Surrogate-model predictions

Calculations on a cubic Ir(111)/W(111) [Im-3m] stack with ML-predicted r2SCAN+rVV10 yield a work of separation per unit area of 5.79 J/m^2. Calculations on R-3m RbSmSe2(0001) on R-3m Bi2Te3(0001) with ML-predicted r2SCAN+rVV10 yield a work of separation per unit area of 0.32 J/m^2. Calculations on a monoclinic MoO2(010)/cubic Pb(111) stack with ML-predicted r2SCAN+rVV10 yield a work of separation per unit area of 0.75 J/m^2. With ML-predicted r2SCAN+rVV10, we obtain for Fd-3m YPt2(111) on P63/mmc Tm(0001) a work of separation per unit area of 3.89 J/m^2.